Machine-learning estimates, not calculations

| formula | symmetry | case | theory | result |
|---|---|---|---|---|
| wurtzite AlN | P63mc | Y at a site normally held by Al and As substituting for N side by side | ML-predicted HSE06 | energy gain upon As_N(+3) + Y_Al(+1) → As_N–Y_Al(+4) 0.96 eV |
| m-HfO2 | - | one In atom in place of a host Hf atom and the Si_O substitutional defect on neighbouring sites | ML-estimated HSE06 | complex binding energy, In_Hf(-1) + Si_O(-1) → In_Hf–Si_O(-2) 0.41 eV |
| β-Ga2O3 | - | Cl-on-O substitution next to a single P atom replacing O | ML-predicted HSE06 | neutral binding energy 2.08 eV |
| 4H-SiC | - | Al on Si's site next to N on C's site | surrogate HSE06 | energy lowering upon pairing, Al_Si(-1) + N_C(+1) → Al_Si–N_C(0) 0.96 eV |
| silicon | - | Au on Si's site next to Zn on Si's site | ML-predicted HSE06 | neutral-state association energy 1.68 eV |